Estimates, from a fitted model

Columns: ML-estimated thermal conductivity λ [W/(cm K)]; ML-estimated average volume per atom [Å³]; ML-estimated Debye temperature [K]
Mg0.5Ni0.5O (space group R-3m), 0.21 9.21 736
ZrNiLa (space group F-43m), 0.046 23.0 191
Ag2HgBi2S2Cl6, 0.0025 24.6 154
BeZn2Ge2O7, 0.049 11.48 468
Mn3Ge2Se6, 0.027 23.2 196
Mg2Ge0.96Si0.04, 0.050 21.7 486
Tb3VO7, 0.014 13.12 421
InAlTe3 (space group Cc), 0.009 33.4 176